Machine-learning estimates for materials that may not exist (not first-principles results)

formula, symmetry, theory, lowest-energy plasmon [eV]
hexagonal LaMn2Rh3, P6/mmm, ML-r²SCAN, 8.8
monoclinic PdAu4, P21/c, ML-r2SCAN+rVV10, 23.5
rhombohedral CaCoAl4Ge2, R-3m, ML-r²SCAN, 15.7
BaCa2Zn2Si2, P3m1, ML-r²SCAN, 11.3
tetragonal ZrYIr2B2N2, P4mm, ML-r²SCAN, 16.1
trigonal Al4Zn45Ag6Pd3, P-3m1, ML-r²SCAN, 11.9
tetragonal Ru2ScAl, I4/mmm, ML-r²SCAN, 16.5
YbCu2GaGe, P4/nmm, ML-r²SCAN, 14.5
RhGe4P4, P1, ML-r²SCAN, 19.2
HfAgRh14, Pmma, ML-r²SCAN, 9.2
tetragonal Sr2PdCu4Sb3, P-4m2, ML-r²SCAN, 13.0
monoclinic Sr3Ca9Sc12Rh4Au8, Cm, ML-r²SCAN, 10.8
rhombohedral CsSc3AgGe4Pt3, R-3m, ML-r²SCAN, 13.2
trigonal VCrB12C12, P3m1, ML-r²SCAN, 11.7
orthorhombic IrGa6Sb2, Amm2, ML-r2SCAN+rVV10, 15.1
monoclinic Pd3Fe2Bi2, C2/m, ML-r²SCAN, 13.5
RuAg3, Cmcm, ML-r²SCAN, 9.0
tetragonal BaY2Sn2, P4/mbm, ML-r²SCAN, 12.0
rhombohedral Mg4Rh2CuPt, R-3m, ML-r²SCAN, 15.0
orthorhombic YCuNP, Imm2, ML-r²SCAN, 16.1
tetragonal HfTa4Ru5, P4/mmm, ML-r²SCAN, 16.1
rhombohedral Ti2AuC, R-3m, ML-r²SCAN, 12.7
cubic NbMn4Al, F-43m, ML-r²SCAN, 18.5
hexagonal Nb2V3Os, P63/mmc, ML-r²SCAN, 11.5